ML-r2SCAN+rVV10 gives non-crystalline Sb–P–Te (37 at.% Sb, 28 at.% P and 35 at.% Te) (remark: a learned potential made the glass) a Young's modulus of elasticity of 25.8 GPa.
ML-r2SCAN+rVV10 predicts that amorphous Si52Al31Zr17 oxynitride with 17% N (remark: a learned potential made the glass) has a Young's modulus of elasticity of 116 GPa.
ML-r2SCAN+rVV10 gives amorphous Zn60Si21B13Sn6 oxide (remark: a learned potential made the glass) a Young's modulus of elasticity of 83 GPa.
ML-r2SCAN+rVV10 gives non-crystalline Nb-Ta-O-N (cation ratio Nb:Ta = 61:39, N/(N+O) = 0.18) (remark: a learned potential made the glass) a Young's modulus of elasticity of 98 GPa.
ML-r2SCAN+rVV10 gives non-crystalline calcium magnesium oxide (Mg/(Ca+Mg) = 0.08) (remark: a learned potential made the glass) a Young's modulus of elasticity of 70 GPa.
ML-r2SCAN+rVV10 predicts that non-crystalline Ga–Si–N–H (10 at.% Ga, 39 at.% Si, 23 at.% N and 28 at.% H, 2.725 g/cc) (remark: a learned potential made the glass) has a Young's modulus of elasticity of 164 GPa.
ML-r2SCAN+rVV10 predicts that amorphous C59Si35H6 at 2.605 g/cm³ (remark: a learned potential made the glass) has a Young's modulus of elasticity of 244 GPa.
ML-r2SCAN+rVV10 gives non-crystalline zinc indium oxide (Zn0.68In0.32O1.16) (remark: a learned potential made the glass) a Young's modulus of elasticity of 97 GPa.
ML-r2SCAN+rVV10 predicts that amorphous Si11Al53Se36 (remark: a learned potential made the glass) has a Young's modulus of elasticity of 58 GPa.
ML-r2SCAN+rVV10 gives amorphous Si89Ta11 oxide (remark: a learned potential made the glass) a Young's modulus of elasticity of 67 GPa.
ML-r2SCAN+rVV10 predicts that non-crystalline Nb0.39La0.36Al0.25Ox (remark: a learned potential made the glass) has a Young's modulus of elasticity of 87 GPa.
ML-r2SCAN+rVV10 gives amorphous C28H72 at 1.718 g/cm³ (remark: a learned potential made the glass) a Young's modulus of elasticity of 69 GPa.
ML-r2SCAN+rVV10 gives non-crystalline Ga–Sb–Se (19 at.% Ga, 45 at.% Sb and 36 at.% Se) (remark: a learned potential made the glass) a Young's modulus of elasticity of 32.4 GPa.
ML-r2SCAN+rVV10 predicts that non-crystalline Ti0.29La0.26Ta0.24Hf0.21Ox (remark: a learned potential made the glass) has a Young's modulus of elasticity of 105 GPa.
ML-r2SCAN+rVV10 gives non-crystalline Al0.56Si0.33Hf0.11Ox (remark: a learned potential made the glass) a Young's modulus of elasticity of 115 GPa.
ML-r2SCAN+rVV10 gives non-crystalline Ti0.32Ga0.24La0.23Ta0.21Ox (remark: a learned potential made the glass) a Young's modulus of elasticity of 98 GPa.